Machine-learning estimates, not calculations

InPS4(100)/BaSb2O6(11-20)
functional: ML-r2SCAN+rVV10
work of separation: 0.71 J/m²

Pmmn Cu3Al(100) on I4/mmm TaNi2(110)
functional: ML-r2SCAN+rVV10
work of separation: 4.1 J/m²

CaAg(111)/SrMg(100)
functional: ML-r2SCAN+rVV10
work of separation: 1.27 J/m²

In2Ge2O7(010)/SbI3(0001)
functional: ML-r2SCAN+rVV10
work of separation: 0.38 J/m²

C2/c LaNbO4(22-1) on P2/c ZnWO4(110)
functional: ML-r2SCAN+rVV10
work of separation: 1.21 J/m²

Fm-3m Rh(110) on I4/mcm Hf2Si(211)
functional: ML-r2SCAN+rVV10
work of separation: 5.41 J/m²

Ho(0001)/Pt2Si(100)
functional: ML-r2SCAN+rVV10
work of separation: 4.08 J/m²

Sb(0001)/ScAs(100)
functional: ML-r2SCAN+rVV10
work of separation: 0.63 J/m²

Y3Ge5(011)/RuSb2(010)
functional: ML-r2SCAN+rVV10
remark: this method failed a lab check: work of separation
work of separation: 1.55 J/m²

Sb(0001)/Sr2PdO3(101)
functional: ML-r2SCAN+rVV10
remark: this method failed a lab check: work of separation
work of separation: 0.6 J/m²

Ru4Si3(010)/Pd2B(101)
functional: ML-r2SCAN+rVV10
work of separation: 3.67 J/m²

Pt(001) on top of TaSi2(0001)
functional: ML-r2SCAN+rVV10
remark: this method has passed no lab check, and failed one on pairs that react
work of separation: 5.2 J/m²

HfC(100)/TiSi2(010) (Fddd)
functional: ML-r2SCAN+rVV10
work of separation: 2.22 J/m²

P6/mmm NbB2(11-20) on I4/mcm Cr5B3(001)
functional: ML-r2SCAN+rVV10
work of separation: 5.16 J/m²

V3Sb(111)/Fe3Si(111)
functional: ML-r2SCAN+rVV10
work of separation: 5.41 J/m²

Nb2Se(100)/rhombohedral InSe(0001)
functional: ML-r2SCAN+rVV10
remark: this method failed a lab check: work of separation
work of separation: 0.77 J/m²